Approximate values: calculated results with some random noise added.

What does approximate HSE06 give for the binding energy (positive if they attract) (between neutral defects) of the Sn_{Hf}–W_{Hf} center in baddeleyite-type hafnium oxide? about 0.52 eV.
Question: For F diffusing interstitially in magnesium oxide (charge state -1), what is the migration barrier (in all three dimensions) in approximate HSE06? Answer: about 1.04 eV.
The short answer is that the approximate r2SCAN binding energy (positive if they attract) (Cu_Ga(0) + Mg_Ga(-1) → Cu_Ga–Mg_Ga(-1)) for the Cu_{Ga}–Mg_{Ga} center in gallium arsenide is about -0.4 eV.
Q: What is the approximate r2SCAN vacancy formation energy for diffusion of the Re_{Pt}-V_{Pt} complex in platinum? A: 0.4 eV.
Estimated unrelaxed work of separation for a-ZrO2 with a crystalline NiRe overlayer, interfacial oxygen 7 nm⁻² (remark: a learned potential made the glass) (approximate r2SCAN): about 2.63 J/m².
